Predictions of a model fitted to DFT for real and hypothetical materials (not first-principles results)

ML-r2SCAN+rVV10 with HSE06 band edges gives P4/nmm PbClF(001) on Pnma PbCl2(100) a VBO (PbClF − PbCl2) of -0.1 eV. ML-r2SCAN+rVV10 with HSE06 band edges gives magnesium germanium nitride (010) (Pna21) covered by lithium chloride (100) (Fm-3m) a VBO (LiCl − MgGeN2) of -1.8 eV. ML-r2SCAN+rVV10 with HSE06 band edges gives zirconium ditelluride (0001) (P-3m1) covered by Ta3I7(110) (Cmce) a VBO (Ta3I7 − ZrTe2) of -0.3 eV. ML-r2SCAN+rVV10 with HSE06 band edges predicts that barium peroxide (001) (I4/mmm) covered by copper aluminum oxide (10-10) (P63/mmc) has a VBO (CuAlO2 − BaO2) of 0.1 eV. ML-r2SCAN+rVV10 with HSE06 band edges gives zinc telluride (110) (F-43m) covered by magnesium cyanamide (01-12) (R-3m) a VBO (MgCN2 − ZnTe) of -1.5 eV. ML-r2SCAN+rVV10 with HSE06 band edges predicts that SrSi6N8(100) (Imm2) covered by boron nitride (110) (F-43m) has a VBO (BN − SrSi6N8) of -0.1 eV. ML-r2SCAN+rVV10 with HSE06 band edges gives P2/c MgWO4(110) on Pnnm OsP2(101) a VBO (MgWO4 − OsP2) of -3.5 eV. ML-r2SCAN+rVV10 with HSE06 band edges predicts that R-3m RbSmS2(10-14) on I-43d Bi4Ge3O12(110) (remark: 4f levels left out) has a VBO (RbSmS2 − Bi4Ge3O12) of 1.4 eV. ML-r2SCAN+rVV10 with HSE06 band edges predicts that InGaP2(100) (P-4m2) [zincblende (110)] covered by iridium trifluoride (10-11) (R-3c) has a VBO (IrF3 − InGaP2) of -0.6 eV. ML-r2SCAN+rVV10 with HSE06 band edges predicts that tantalum(V) nitride (001) (Cmcm) covered by palladium disulfide (001) (Pbca) has a VBO (PdS2 − Ta3N5) of -0.1 eV. ML-r2SCAN+rVV10 with HSE06 band edges gives RbLuO2(10-14) (R-3m) covered by magnesium iodide (0001) (P-3m1), fit 2 a VBO (MgI2 − RbLuO2) of -2.0 eV. ML-r2SCAN+rVV10 with HSE06 band edges gives Bi2GeTe4(0001) (R-3m) covered by CdZnTe2(100) (P-4m2) [zincblende (110)], fit 2 a VBO (CdZnTe2 − Bi2GeTe4) of -0.1 eV. ML-r2SCAN+rVV10 with HSE06 band edges predicts that molybdenum disulfide (0001) (P63/mmc) covered by calcium fluoride (110) (Fm-3m) has a VBO (CaF2 − MoS2) of -3.2 eV. ML-r2SCAN+rVV10 with HSE06 band edges gives Ca4Bi2O(001) (I4/mmm) covered by indium arsenide (110) (F-43m) a VBO (InAs − Ca4Bi2O) of -0.8 eV. ML-r2SCAN+rVV10 with HSE06 band edges predicts that RbLaO2(10-14) (R-3m) covered by strontium carbonate (101) (Pnma) has a VBO (SrCO3 − RbLaO2) of -1.6 eV. ML-r2SCAN+rVV10 with HSE06 band edges predicts that P-3m1 Ag2BaS2(10-11) on P-3m1 CaMg2Bi2(0001), fit 2 has a VBO (Ag2BaS2 − CaMg2Bi2) of -1.9 eV.